Machine-learning estimates, not calculations

InGaZnO4 in P2/m, 1NN complex of Mn at a site normally held by Ga with a single K atom replacing In, an ordered alloy | ML-estimated HSE06 | complex binding energy for total charge -2: -0.02 eV